{"compound": "hexagonal MoSe2(0001) with a monoclinic Cu2SiS3(010) overlayer", "method": "ML-r2SCAN+rVV10", "remark": "this method failed a lab check", "interfacial work of separation [J/m²]": 0.25}
{"compound": "triclinic Zr7SnO16", "space_group": "P-1, No. 2", "system": "(010)-oriented surface", "method": "ML-r2SCAN", "E_surf [J/m²]": 1.40}
{"compound": "cubic HfRu(110) on top of cubic LiBr(100)", "method": "ML-r2SCAN+rVV10 with HSE06 band edges", "remark": "this method failed a lab check", "n-type Schottky barrier [eV]": 2.16}
{"compound": "amorphous Ca0.7Nb0.3O1.45 on 4H-SiC", "method": "ML-r2SCAN with hybrid band edges", "remark": "a learned potential made the glass; this method failed a lab check", "conduction band offset (barrier for electrons) [eV]": -0.35}
{"compound": "a-Sn0.1Zn0.06As0.35Se0.49", "method": "ML-r2SCAN+rVV10", "remark": "a learned potential made the glass", "density [g/cm3]": 4.77}
{"compound": "AlN–In0.375Al0.5Ga0.125N heterointerface on a (10−10) Al0.1875Ga0.8125N substrate", "method": "ML-HSE06 + spin-orbit coupling", "remark": "this method failed a lab check", "conduction band lineup (second layer measured from the first layer) [eV]": -1.58}
{"compound": "crystalline CrTc on amorphous HfO2", "method": "ML-r2SCAN", "remark": "a learned potential made the glass; this method failed a lab check", "effective gate work function φm,eff [eV]": 4.16}
{"compound": "Ag8LaGa7O16", "space_group": "R-3m", "system": "(01-12) surface", "method": "ML-r2SCAN", "E_surf [J/m²]": 0.72}
{"compound": "cubic Dy3PbC", "space_group": "Pm-3m, No. 221", "method": "ML-r2SCAN", "ΔEf [eV atom⁻¹]": -0.71}
{"compound": "B2P2O7F2", "space_group": "P1", "method": "ML-r2SCAN", "ΔEf [eV atom⁻¹]": -2.55}
{"compound": "orthorhombic HfGeSe3", "space_group": "Pnma, No. 62", "method": "ML-r2SCAN+rVV10", "average electron effective mass [mₑ]": 0.61}
{"compound": "tetragonal Y5Ir4Pd", "space_group": "P4/mmm, No. 123", "system": "(102)-oriented surface", "method": "ML-r2SCAN", "E_surf [J/m²]": 1.51}
{"compound": "amorphous Si70Ta30 oxynitride with 23% N", "method": "ML-r2SCAN", "remark": "a learned potential made the glass", "formation energy per atom (ΔEf) [eV atom⁻¹]": -2.40}
{"compound": "rhombohedral ScZn5Sb3PPt2", "space_group": "R-3m, No. 166", "method": "ML-r2SCAN", "compression modulus [GPa]": 92}
{"compound": "monoclinic Be3(AsO4)2", "space_group": "C2/c, No. 15", "method": "ML-HSE06", "predicted band gap Eg [eV]": 6.25}
{"compound": "hexagonal Pt2Si3(0001) on top of ferroelectric orthorhombic HfO2(210)", "method": "ML-r2SCAN+rVV10 with HSE06 band edges", "remark": "this method failed a lab check", "n-type Schottky barrier [eV]": 1.82}
{"compound": "largely disordered Sc3Os on amorphous Al2O3 with 7 O/nm² between them", "method": "ML-r2SCAN", "remark": "a learned potential made the glass", "rigid work of separation [J/m²]": 3.19}
{"compound": "orthorhombic BaAuIn", "space_group": "Pnma, No. 62", "system": "neutral Au vacancy defect (Vac_{Au}), Au-rich conditions", "method": "ML-r2SCAN", "formation energy [eV]": 1.62}
{"compound": "rhombohedral Ca3YIrO6", "space_group": "R-3c, No. 167", "method": "ML-HSE06", "electronic part of the relative permittivity (εel)": 4.19}
{"compound": "Ti4LaIr5", "space_group": "P4/mmm", "method": "ML-r2SCAN", "shear elastic modulus [GPa]": 73}
{"compound": "CrY/a-ZrO2 gate stack", "method": "ML-r2SCAN", "remark": "a learned potential made the glass; this method failed a lab check", "effective gate work function φm,eff [eV]": 3.56}
{"compound": "monoclinic Ca2ZrVO6", "space_group": "P2_1/c, No. 14", "method": "ML-r2SCAN+U and HSE06", "electronic part of the relative permittivity (εel)": 4.69}
{"compound": "cubic Sc4C3O", "space_group": "Pm-3m, No. 221", "system": "(100)-oriented surface", "method": "ML-r2SCAN", "E_surf [J/m²]": 1.28}
{"compound": "tetragonal HfCu2Ge2", "space_group": "I4/mmm, No. 139", "method": "ML-r2SCAN", "free-carrier plasma frequency [eV]": 4.16}